Estimated by a model fitted to DFT

| compound | functional | ideal work of separation [J m⁻²] |
|---|---|---|
| CdSiAs2(110) with a rhombohedral BaTiO3(11-20) overlayer | ML-estimated r2SCAN+rVV10 | 1.2 |
| Ba2ZnO3(001) with an AgGaTe2(101) overlayer | ML-estimated r2SCAN+rVV10 | 0.9 |